Machine-learning estimates for possibly hypothetical materials.

[ML-HSE06] LaBO3 (space group P6322): estimated E_gap = 6.11 eV
[ML-HSE06] Hg4Al2RbKO8 (space group No. 152): estimated E_gap = 3.21 eV
[ML-HSE06] Cd4SrBa3Ge4O16 (space group No. 40): estimated E_gap = 3.84 eV
[ML-HSE06] Zr3AlSi2Se3 (space group No. 115): estimated E_gap = 0.00 eV